Values estimated by a neural network for known or invented materials (not calculations):

Crystal; Functional; Remark; Result
interface of In₀.₂₅Al₀.₅₆₂₅Ga₀.₁₈₇₅As₀.₃₁₂₅Sb₀.₆₈₇₅ with In₀.₁₈₇₅Ga₀.₈₁₂₅As₀.₁₈₇₅Sb₀.₈₁₂₅, (001) orientation, at the in-plane lattice constant of InP; ML-HSE06 + spin-orbit coupling; this method failed a lab check; ΔE_v (In₀.₂₅Al₀.₅₆₂₅Ga₀.₁₈₇₅As₀.₃₁₂₅Sb₀.₆₈₇₅ relative to In₀.₁₈₇₅Ga₀.₈₁₂₅As₀.₁₈₇₅Sb₀.₈₁₂₅) -0.35 eV
interface of InₓAl₁₋ₓAs (x = 0.8125) with In₀.₁₈₇₅Al₀.₃₁₂₅Ga₀.₅As, (001) orientation, at the in-plane lattice constant of InP; ML-HSE06 + spin-orbit coupling; this method failed a lab check; ΔE_v (In₀.₈₁₂₅Al₀.₁₈₇₅As relative to In₀.₁₈₇₅Al₀.₃₁₂₅Ga₀.₅As) 0.04 eV
interface of AlₓGa₁₋ₓAs (x = 0.4375) with AlAs₁₋ₓPₓ (x = 0.875), (001) orientation, at the in-plane lattice constant of InP; ML-HSE06 + spin-orbit coupling; this method failed a lab check; ΔE_v (Al₀.₄₃₇₅Ga₀.₅₆₂₅As relative to AlAs₀.₁₂₅P₀.₈₇₅) 0.51 eV
In0.6875Al0.3125As0.75P0.25/GaAs0.0625Sb0.9375 on InAs(001); ML-HSE06 + spin-orbit coupling; this method failed a lab check; ΔE_v (In₀.₆₈₇₅Al₀.₃₁₂₅As₀.₇₅P₀.₂₅ relative to GaAs₀.₀₆₂₅Sb₀.₉₃₇₅) -0.68 eV
interface of ZnS₁₋ₓTeₓ (x = 0.3125) with InAs₁₋ₓSbₓ (x = 0.0625), (001) orientation, at the in-plane lattice constant of InAs; ML-HSE06 + spin-orbit coupling; this method failed a lab check; ΔE_v (ZnS₀.₆₈₇₅Te₀.₃₁₂₅ relative to InAs₀.₉₃₇₅Sb₀.₀₆₂₅) -0.27 eV
interface of InₓGa₁₋ₓAs (x = 0.1875) with In₀.₁₂₅Ga₀.₈₇₅As₀.₇₅P₀.₂₅, (001) orientation, at the in-plane lattice constant of GaAs; ML-HSE06 + spin-orbit coupling; this method failed a lab check; ΔE_v (In₀.₁₈₇₅Ga₀.₈₁₂₅As relative to In₀.₁₂₅Ga₀.₈₇₅As₀.₇₅P₀.₂₅) 0.16 eV
interface of Zn₀.₃₇₅Mg₀.₆₂₅Se₀.₃₇₅Te₀.₆₂₅ with InP₁₋ₓSbₓ (x = 0.1875), (110) orientation, at the in-plane lattice constant of In₀.₈₇₅Al₀.₁₂₅As; ML-HSE06 + spin-orbit coupling; this method failed a lab check; ΔE_v (Zn₀.₃₇₅Mg₀.₆₂₅Se₀.₃₇₅Te₀.₆₂₅ relative to InP₀.₈₁₂₅Sb₀.₁₈₇₅) -0.65 eV
interface of GaAs with ZnS₁₋ₓTeₓ (x = 0.4375), (001) orientation, at the in-plane lattice constant of In₀.₅Ga₀.₅P; ML-HSE06 + spin-orbit coupling; this method failed a lab check; ΔE_v (GaAs relative to ZnS₀.₅₆₂₅Te₀.₄₃₇₅) 0.45 eV
interface of In₀.₇₅Ga₀.₂₅As₀.₄₃₇₅P₀.₅₆₂₅ with In₀.₈₁₂₅Al₀.₁₈₇₅As₀.₅₆₂₅Sb₀.₄₃₇₅, (001) orientation, at the in-plane lattice constant of In₀.₅₅Ga₀.₄₅As; ML-HSE06 + spin-orbit coupling; this method failed a lab check; ΔE_v (In₀.₇₅Ga₀.₂₅As₀.₄₃₇₅P₀.₅₆₂₅ relative to In₀.₈₁₂₅Al₀.₁₈₇₅As₀.₅₆₂₅Sb₀.₄₃₇₅) -0.73 eV
In0.375Ga0.625As0.25P0.75/AlAs0.5625P0.4375 on GaAs(110); ML-HSE06 + spin-orbit coupling; this method failed a lab check; ΔE_v (In₀.₃₇₅Ga₀.₆₂₅As₀.₂₅P₀.₇₅ relative to AlAs₀.₅₆₂₅P₀.₄₃₇₅) 0.41 eV
interface of AlAs with InₓAl₁₋ₓP (x = 0.8125), (001) orientation, at the in-plane lattice constant of In₀.₂₅Al₀.₇₅As; ML-HSE06 + spin-orbit coupling; this method failed a lab check; ΔE_v (AlAs relative to In₀.₈₁₂₅Al₀.₁₈₇₅P) 0.07 eV
interface of ZnₓCd₁₋ₓSe (x = 0.375) with In₀.₃₇₅Al₀.₅₆₂₅Ga₀.₀₆₂₅As, (001) orientation, at the in-plane lattice constant of In₀.₂₅Al₀.₇₅As; ML-HSE06 + spin-orbit coupling; this method failed a lab check; ΔE_v (Zn₀.₃₇₅Cd₀.₆₂₅Se relative to In₀.₃₇₅Al₀.₅₆₂₅Ga₀.₀₆₂₅As) -0.54 eV